1. Sm2CuO4 (samarium cuprate) [#139]: ML-r2SCAN shifted to the HSE06 gap RI at 589 nm 2.38
2. Mg2GaTaO6 [#7]: ML-r2SCAN shifted to the HSE06 gap RI at 589 nm 1.99
3. Na2Mn2Se3 [#11]: ML-r2SCAN shifted to the HSE06 gap RI at 589 nm 2.37
4. La4Gd2MoPt2O15 [#14]: ML-r2SCAN+U shifted to the HSE06 gap RI at 589 nm 2.41
5. Ge15TiO17 [#25]: ML-r2SCAN+rVV10 shifted to the HSE06 gap RI at 589 nm 2.47
6. YAlO2S [#11]: ML-r2SCAN shifted to the HSE06 gap RI at 589 nm 2.09
7. RbYSe4 [#125]: an ML model of an independent-particle absorption spectrum (r2SCAN+rVV10, shifted to HSE06's gap) RI at 589 nm 2.91
8. MnF4 [Cmmm]: ML-r2SCAN+rVV10 shifted to the HSE06 gap RI at 589 nm 1.79
9. SrLaAgTe3 [Pnma]: ML-r2SCAN+rVV10 shifted to the HSE06 gap RI at 589 nm 3.25
10. La2SbO5F [P21/c]: ML-r2SCAN shifted to the HSE06 gap RI at 589 nm 1.94
11. C6H6AgLiN4 [#14]: ML-r2SCAN+rVV10 shifted to the HSE06 gap RI at 589 nm 1.75
12. CsNaCS2 [P31]: ML-r2SCAN+rVV10 shifted to the HSE06 gap RI at 589 nm 1.91
13. CdAl3Sb5 [#88]: ML-r2SCAN+rVV10 shifted to the HSE06 gap RI at 589 nm 4.70
14. BaGe6N8 [#44]: ML-r2SCAN shifted to the HSE06 gap RI at 589 nm 2.23
15. MnNiF6 [#148]: ML-r2SCAN+U shifted to the HSE06 gap RI at 589 nm 1.81
16. FrBTe2 [#127]: ML-r2SCAN+rVV10 shifted to the HSE06 gap RI at 589 nm 2.45